Calculated results with some random noise added

monoclinic HfO2 (P2_1/c, monoclinic), C-H pair (C_O–H_i) by approximate DFT-HSE06 (remark: C_O–H_i(+5) may not be converged) => E(5+/3+) - E_VBM 2.47 eV
theta-Al2O3, Ga-Si pair (GaAl–SiAl) by approximate DFT-HSE06 => pair binding energy for Ga_Al^{0} + Si_Al^{-} -> (Ga_Al-Si_Al)^{-} (energy cost of separating the pair) 1.22 eV